Estimates, from a fitted model

Columns: ML-estimated melting point [K]; ML-estimated highest Raman-active frequency [meV]; ML-estimated atomic volume [Å³]; ML-estimated enthalpy of formation from the elements [eV/atom]
ErOs$_{2}$, 2689 32 17.55 -0.31
Li5Ga2, 756 51 16.15 -0.23
In7LaSb8, 852 22 31.1 -0.28
KTi2, 1043 34 28.7 0.15
Ga$_{4}$Sb, 502 27 23.1 -0.06
In0.2432Ga0.7298Te, 975 31 29.4 -0.45
hexagonal S$_{5}$As$_{3}$ (space group P6$_{3}$/mcm, no. 193), 581 50 23.7 -0.17
Rb$_{3}$Ca$_{3}$Y$_{2}$F$_{15}$, 1269 60 16.74 -3.99
LaCr2, 1282 32 19.84 0.15
KMn$_{0.5}$CuCo$_{0.5}$S$_{2}$, 1181 46 20.1 -0.86
Li$_{3}$Cr$_{2}$I$_{6}$Cl$_{3}$, 725 47 27.9 -1.15
CsPd, 802 27 35.5 -0.08
BaSc$_{2}$, 1172 23 34.5 -0.03
HfN$_{2}$, 2439 110 9.93 -1.31
orthorhombic MoF$_{4}$ (space group P2$_{1}$2$_{1}$2$_{1}$, no. 19), 627 86 13.20 -2.52
Cd$_{4}$Sb$_{13}$, 676 21 30.1 -0.03
TeF2, 588 60 18.07 -1.66
AuPt, 1593 19 15.83 0.03
Eu4Ga3, 1051 21 29.4 -0.54
La2Ni (space group I4/mcm), 905 20 27.6 -0.23
SmI$_{3}$O$_{9}$, 916 100 15.43 -1.06
Yb$_{2}$Zn$_{2}$O$_{5}$, 2104 83 12.39 -2.85
NaI$_{3}$, 482 22 41.2 -0.72
Si2Pt, 1438 49 15.51 -0.44
Mg$_{0.9}$Be$_{0.1}$O, 2507 78 9.16 -3.11
Pr$_{2}$Ni, 902 20 26.1 -0.22
Li$_{4}$H$_{4}$Pd, 820 150 9.42 -0.42
rhombohedral GeI$_{3}$ (space group R-3, no. 148), 370 30 41.5 -0.31
Ta$_{4}$Mn$_{6}$SnTeO$_{17}$, 1663 97 12.53 -2.48
IF, 352 51 25.2 -0.87
K$_{2}$ZnSiO$_{4}$, 1461 120 14.67 -2.51
B$_{3}$CrO$_{6}$, 1588 170 8.70 -2.59